formula & symmetry & case & functional & remark & result \\
\hline
manganese disulfide (MnS2) & Pa-3 & (100)-oriented surface, from the bulk band edges & ML-HSE06 & - & ionisation energy 5.57 eV \\
La2Cd2O5 & Pbam & neutral Cd vacancy (V_Cd), in the cadmium-rich limit & ML-r²SCAN & - & ΔEf 3.83 eV \\
RbTiSe2 & R-3m & (10-17)-oriented surface & ML-r²SCAN+rVV10 & - & work function 2.67 eV \\
ordered Zn0.25Mg0.75Se & P3m1 & - & ML-HSE06 with spin-orbit coupling where it matters, averaged at 300 K, over all directions & - & HSE06 mean hole effective mass mh* 1.28 m0 \\
TiBeO3 & R-3c & - & ML-DD-r²SCANH & - & predicted band-gap energy 4.48 eV \\
RuIr4 & I4/m & - & ML-r²SCAN & - & predicted band-gap energy 0.00 eV \\
a-Si–Sr–O–N (31.4 at.% Si, 8.9 at.% Sr, 35.8 at.% O and 23.9 at.% N) & - & - & ML-r²SCAN & a learned potential made the glass & predicted bandgap energy with band tails included 3.33 eV \\
AgNaInGaTe4 & I-4 & Fe-on-Ga substitution (Fe_Ga), optimal growth conditions for forming the defect & ML-r²SCAN+rVV10 with HSE06 band edges & further charges may be stable & formation energy with the Fermi level at midgap 0.44 eV \\
Hf4Nb2C3Sb3 & C2/c & - & ML-r²SCAN & - & ħω_p 3.63 eV \\
CuCdAlS3 & C222 & (001)-oriented surface & ML-r²SCAN & - & γ_surf 0.56 J/m2 \\
YMg2PtZn & I4mm & - & ML-r²SCAN & - & shear modulus μ 24.7 GPa \\
NbH2/Ge(110) metal-semiconductor junction & - & - & ML-r²SCAN with HSE06 band edges & this method failed a lab check & n-type Schottky barrier 0.50 eV \\
Ag2BeSiS4 & I-4 & (110)-oriented surface, from the bulk band edges & ML-r²SCAN & - & ionisation energy 6.22 eV \\
AlGaP (31.25% Al)/AlGaAs (87.5% Al) heterostructure on a (001) GaAs substrate & - & - & ML-HSE06 + SOC & this method failed a lab check & Ec(Al0.875Ga0.125As) - Ec(Al0.3125Ga0.6875P) 0.21 eV \\
R-3m KLuS2(10-14) on a P-31m InSiTe3(0001) substrate & - & - & ML-r²SCAN+rVV10 & this method failed a lab check & work of interfacial separation 0.29 J/m2 \\
V(CO3)2 & P21/c & - & ML-r²SCAN+U & - & predicted band-gap energy 0.98 eV \\
platinum (Pt) & Fm-3m & dilute solid solution of indium & ML-r²SCAN & - & dissolution energy from the elemental solute -1.69 eV \\
TiPt4 & Immm & - & ML-HSE06 & - & predicted band-gap energy 0.00 eV \\
In2HfSe3 & P2_1/m & - & an ML model of a calculation of effective masses (r²SCAN on HSE06's structure, without spin-orbit coupling) & - & mean hole effective mass mh* 0.34 m0 \\
Cu2BeSnPo4 & I-4 & - & ML-r²SCAN+rVV10 & - & predicted band-gap energy 0.00 eV \\
a-Hf17.9La9.6Al4.6Ti3.6O64.3 & - & - & ML-r²SCAN with HSE06's shift & a learned potential made the glass; this method failed a lab check & predicted Tauc band gap 4.58 eV \\
Sr3LuRhO6 & R-3c & N on O's site & ML-HSE06 & further charges may be stable & (0/−) level relative to the valence band maximum 1.74 eV \\
LiInSe2 & R-3m & - & ML-r²SCAN+rVV10 & without LO-TO splitting & top zone-centre optical mode 262 1/cm \\
Si3Bi2Sb6 & R-3m & diffusion of interstitial Sb, path: the easiest & ML-r²SCAN+rVV10 on a learned potential's paths & - & migration barrier 0.43 eV \\
La0.5Bi0.5ScO3/LaScO3 on SrSnO3(001) & - & - & an ML model of a dielectric-dependent hybrid + SOC & this method failed a lab check & Ev(La0.5Bi0.5ScO3) - Ev(LaScO3) 0.77 eV \\
Bi2SnSe4 & R-3m & Se vacancy (V_Se) & ML-DD-RSH-CAM & further charges may be stable & (+/0) level relative to the valence band maximum 0.61 eV \\
Ti3Mn2In & P4/mmm & - & ML-r²SCAN & - & shear modulus μ 71 GPa \\
KSbSn3O8 & P-1 & - & ML-r²SCAN+U & - & effective mass of holes 3.8 m0 \\
LaSbO4 & P21/c & Mg on La's site & ML-r²SCAN with HSE06 band edges & further charges may be stable & (0/−) level relative to the valence band maximum 1.29 eV \\
zinc aluminate (ZnAl2O4) & P2/m & diffusion of interstitial Zn, ion charge: 2, path: the easiest & ML-HSE06 on a learned potential's paths & - & migration barrier 0.57 eV \\
Ge5Sn3S & P63/mcm & - & ML-r²SCAN & - & ħω_p 2.72 eV \\
Hf3In2B4 & P-6m2 & (11-20)-oriented surface & ML-r²SCAN & - & work function 3.93 eV \\